Estimates for ideal, clean interfaces

hexagonal WC(11-20) grown on tetragonal AgLaOS(001)
functional: surrogate r2SCAN+rVV10
remark: this method failed a lab check: work of separation
work of separation W_sep: 2.15 J m-2

fcc Pt(110) grown on orthorhombic SrRuO3(100)
functional: surrogate r2SCAN+rVV10
work of separation W_sep: 2.83 J m-2

C15 ScNi2(111) grown on rhombohedral Sb2Te3(0001)
functional: surrogate r2SCAN+rVV10
remark: this method failed a lab check: work of separation
work of separation W_sep: 2.18 J m-2

orthorhombic ScAlO3(001) grown on orthorhombic TlI(010)
functional: surrogate r2SCAN+rVV10
work of separation W_sep: 0.52 J m-2

rock-salt InTe(111) grown on rhombohedral Ni3C(01-12)
functional: surrogate r2SCAN+rVV10
work of separation W_sep: 2.55 J m-2

tetragonal Mo2B(001) grown on CsCl-type TlCl(100)
functional: surrogate r2SCAN+rVV10
remark: this method failed a lab check: work of separation
work of separation W_sep: 0.65 J m-2

monoclinic Ni3Sn4(20-1) grown on TiSi2(111) (Fddd)
functional: surrogate r2SCAN+rVV10
work of separation W_sep: 2.38 J m-2

CsCl-type TmTl(111) grown on hexagonal WN(0001)
functional: surrogate r2SCAN+rVV10
work of separation W_sep: 3.95 J m-2